Crystal & Space group & Functional & c-axis hole mass m$_h$,c [m_0] \\
\hline
BeSnP$_2$ & I$\bar{4}$2d & ML-r2SCAN+rVV10 & 0.43 \\
NaLi$_2$In$_3$O$_6$ & R$\bar{3}$m & ML-DFT (r2SCAN) & 5.2 \\
Tl$_2$KNaBr$_4$ & P2/m & ML-r2SCAN+rVV10 & 0.81 \\
Ca$_4$TiSb$_4$ & P4$_2$/nmc & ML-r2SCAN+rVV10 & 1.07 \\